Formula & Theory & Remark & E_c − E_F at the interface [eV] \\
\hline
6H-SiC (0001̄) with a Ti₃Ir overlayer & ML-r²SCAN with HSE06 band edges & this method failed a lab check & 0.82 \\
AlP (110) with a TiPt₃ overlayer & ML-r²SCAN with HSE06 band edges & this method failed a lab check & 0.79 \\
SiGe (001) with a TaPt₃ overlayer & ML-r²SCAN with HSE06 band edges & this method failed a lab check & 0.75 \\
Ge (111) with a PdTe₂ overlayer & ML-r²SCAN with HSE06 band edges & this method failed a lab check & 0.55 \\
NbB on c-BN(110) & ML-r²SCAN with HSE06 band edges & this method failed a lab check & 3.10 \\
GaAs (001) with a Pd₃P overlayer & ML-r²SCAN with HSE06 band edges & this method failed a lab check & 0.72 \\
ZnS (110) with an YCu₂ overlayer & ML-r²SCAN with HSE06 band edges & this method failed a lab check & 1.00 \\
3C-SiC (001) with a NbRh overlayer & ML-r²SCAN with HSE06 band edges & this method failed a lab check & 0.64 \\
O-terminated diamond (001) with a TiPt₈ overlayer & ML-r²SCAN with HSE06 band edges & this method failed a lab check & 3.10 \\
InGaAs₂ (001) with a HfMo₂ overlayer & ML-r²SCAN with HSE06 band edges & this method failed a lab check & -0.11 \\
LaS on GaN(000-1) & ML-r²SCAN with HSE06 band edges & this method failed a lab check & 1.36 \\
BAs (001) with a Ru₂B₃ overlayer & ML-r²SCAN with HSE06 band edges & this method failed a lab check & 1.32 \\
Si (110) with an AuPb₂ overlayer & ML-r²SCAN with HSE06 band edges & this method failed a lab check & 0.71 \\
YPd3 on ZnO(000-1) & ML-r²SCAN with HSE06 band edges & this method failed a lab check & 0.00 \\
O-terminated diamond (001) with a NiSi₂ overlayer & ML-r²SCAN with HSE06 band edges & this method failed a lab check & 3.10 \\
YSb on GaN(000-1) & ML-r²SCAN with HSE06 band edges & this method failed a lab check & 0.49 \\
GaN (0001̄) with a ScZn₁₂ overlayer & ML-r²SCAN with HSE06 band edges & this method failed a lab check & 1.19 \\
GaAs (001) with a Ti₄P₃ overlayer & ML-r²SCAN with HSE06 band edges & this method failed a lab check & 0.67 \\
Rh2Si on O-terminated diamond(001) & ML-r²SCAN with HSE06 band edges & this method failed a lab check & 3.14 \\
NbIr on ZnO(10-10) & ML-r²SCAN with HSE06 band edges & this method failed a lab check & -0.15 \\
InGaAs₂ (110) with a TaPd₂ overlayer & ML-r²SCAN with HSE06 band edges & this method failed a lab check & -0.08 \\
O-terminated diamond (111) with a RhO₂ overlayer & ML-r²SCAN with HSE06 band edges & this method failed a lab check & 3.75 \\
AlGaN₂ (0001̄) with a Ti₃Sb overlayer & ML-r²SCAN with HSE06 band edges & this method failed a lab check & 1.13 \\
Pt2Si on SiGe(001) & ML-r²SCAN with HSE06 band edges & this method failed a lab check & 0.81 \\
Si (110) with a WIr overlayer & ML-r²SCAN with HSE06 band edges & this method failed a lab check & 0.59 \\
H-terminated diamond (110) with a Zn overlayer & ML-r²SCAN with HSE06 band edges & this method failed a lab check & 4.91 \\
RhSi on β-Ga2O3(-201) & ML-r²SCAN with HSE06 band edges & this method failed a lab check & 0.10 \\
Ge (001) with a Gd₅Si₃ overlayer & ML-r²SCAN with HSE06 band edges & this method failed a lab check; 4f levels left out & 0.29 \\
c-BN (001) with a V₂C overlayer & ML-r²SCAN with HSE06 band edges & this method failed a lab check & 3.04 \\
NbPd3 on InAlP2(001) & ML-r²SCAN with HSE06 band edges & this method failed a lab check & 1.09 \\
AlAs (110) with a ReO₃ overlayer & ML-r²SCAN with HSE06 band edges & this method failed a lab check & 1.44 \\
ErSi on 3C-SiC(110) & ML-r²SCAN with HSE06 band edges & this method failed a lab check; 4f levels left out & 0.67 \\